# Values estimated by a neural network for real and hypothetical materials (not calculations)

* GdScNi(010) in Pnma: ML-GGA-PBEsol work function 3.15 eV
* glassy 30Al2O3–42.7SiO2–24MgO–3.3B2O3 (mol%): ML-r²SCAN+rVV10 (remark: a learned potential made the glass) Young's modulus 104 GPa
* Sc2ZrN3 in P-3m1: ML-r²SCAN, quasi-harmonic to first order mean linear thermal expansion at 300 K by r2SCAN 7.0 10⁻⁶/K
* HfV4O12 in Pbcn, (110) surface: ML-r²SCAN ionization potential 8.81 eV
* YGaGeMoO7 in Fdd2: ML-r²SCAN+U shear modulus 78 GPa
* Ti5B4S3 in P6_3/mmc: ML-HSE estimated band gap 0.00 eV
* cubic AlSb (110) on a tetragonal BaZrN2 (001) substrate: ML-r²SCAN+rVV10 (remark: this method failed a lab check) work of separation 0.42 J/m²
* Ba3Pt/a-ZrO2 gate stack, interfacial oxygen 7 nm⁻²: ML-r²SCAN (remark: a learned potential made the glass) unrelaxed work of separation 2.87 J/m²
* 1L-WS2 supported on Ir (110): ML-r²SCAN+rVV10 unrelaxed work of separation 1.76 J/m²
* W3Os/a-Al2O3 gate stack, interfacial oxygen 4.5 nm⁻²: ML-r²SCAN (remark: a learned potential made the glass; this method failed a lab check) effective work function 4.66 eV
* Zr3Mo/a-HfO2 gate stack, interfacial oxygen 7 nm⁻²: ML-r²SCAN (remark: a learned potential made the glass; this method failed a lab check) effective work function 3.47 eV
* CsSm(CO3)2 in C2/c, Ag replacing Sm, at the chemical potential limit most favorable to the defect: ML-r²SCAN with HSE06 band edges (remark: further charges may be stable) formation energy with Fermi level in mid gap 0.58 eV